| Compound | Symmetry | System | Functional | Remark | Result |
|---|---|---|---|---|---|
| TaSi2/4H-SiC(0001) contact | - | - | ML-r2SCAN meta-GGA | - | interfacial energy per unit area (γ_int) 2.6 J m-2 |
| TlMg(NO2)3 | R3 | interstitial H | ML-r²SCAN with HSE06 band edges | further charges may be stable | acceptor ionization energy (0/−) 2.7 eV |
| LiNi2Sb | I4/mmm | - | ML-r2SCAN meta-GGA | - | intrinsic resistivity at 300 K 13 μΩ·cm |
| Tl2TeOF4 | Cmcm | - | ML-r²SCAN+rVV10 | - | m_h* 2.0 mₑ |
| PdOsSe4 | Cmmm | (010) slab | an ML model of the study of adsorption in HSE06+D4 (starting from r²SCAN's structures) | - | HSE06-D4 adsorption energy of CO -0.7 eV |
| ThAg2TeSe2 | Amm2 | - | ML-r²SCANh | - | static relative permittivity 15 |
| In0.4375Al0.5625As/AlAs0.5P0.5 on InP(001) | - | - | ML-HSE06+SOC | this method failed a lab check | conduction band step from the first layer to the second layer -0.2 eV |
| KNbO3–PbZrO3 heterointerface, pseudomorphic on NaSbO3(001) | - | - | an ML model of a dielectric-dependent hybrid+SOC | this method failed a lab check | conduction band step from the first layer to the second layer 1.2 eV |
| V(110) on La2SiO5(100) (X1 oxyorthosilicate type) | - | - | ML-r²SCAN+rVV10 with HSE06 band edges | - | n-type Schottky barrier height 1.7 eV |
| Bi2TeSe5 | P-1 | - | ML-r2SCAN meta-GGA | - | effective mass of electrons 0.3 mₑ |
| Y2BeO4 | Pnma | - | ML-r²SCAN+rVV10 | - | effective mass of electrons 0.6 mₑ |
| Ti4Te5 | P63/mmc | neutral Te vacancy, Te-rich | ML-r²SCAN+rVV10 | - | defect formation enthalpy ΔH_f 3.4 eV |
| Ca4Sb2O | I4/mmm | interstitial B | an ML model of the study of a defect (r²SCAN+rVV10, against HSE06's band edges) | further charges may be stable | ΔH_f of the defect at E_F = E_VBM + E_g/2 in its most favorable growth limit 3.4 eV |
| a-FeTiSi (atomic ratio Fe:Ti:Si = 74:19:7) | - | - | ML-r2SCAN meta-GGA | a learned potential made the glass | material density 6.8 g/cm3 |
| β-Al0.75Ga1.25O3/β-AlIn0.5Ga0.5O3 on β-Al0.25In0.25Ga1.5O3(−201) | - | - | an ML model of a dielectric-dependent hybrid+SOC | this method failed a lab check | valence band step from the second layer to the first layer -0.3 eV |
| amorphous SiO2/HfO2 with an oxide layer of 50% Nb and 50% Nd | - | - | ML-r2SCAN meta-GGA | a learned potential made the glass; this method failed a lab check; the HfO2 is largely crystalline | threshold-voltage change (ΔV_TH) -0.31 V |
| Im-3m Li(110) on Fm-3m Rh2P(110), fit 3 | - | - | ML-r²SCAN+rVV10 | this method failed a lab check | ideal work of separation 2.5 J m-2 |
| Fm-3m CaS(100) grown on P4_2/mnm CoF2(101) | - | - | ML-r²SCAN+rVV10 with HSE06 band edges | - | valence band step from the substrate to the film 1.4 eV |
| ScNi/4H-SiC(000-1) contact | - | - | ML-r2SCAN meta-GGA | - | interfacial energy per unit area (γ_int) 1.1 J m-2 |
| Ca6PtO8 | Fm-3m | (110) slab | ML-r2SCAN meta-GGA | - | specific surface energy 1.5 J m-2 |
| Ni3Mn3V4O16 | C222_1 | - | ML-r²SCAN+U | - | estimated band gap 1.9 eV |
| Sr4SiTeSe | I2_12_12_1 | - | ML-r2SCAN meta-GGA | - | estimated band gap 1.1 eV |
| Al0.375In0.625As–Ge0.03125Si0.96875 heterointerface, pseudomorphic on InP(001) | - | - | ML-HSE06+SOC | this method failed a lab check | conduction band step from the first layer to the second layer -0.5 eV |
| Bi3PdSe4 | Pbcm | (102) slab | ML-r2SCAN meta-GGA | - | electron work function 4.5 eV |